fwiw the ML-estimated mean atomic volume of CrBe3O6 (Cmmm) is 10.8 Å³ per atom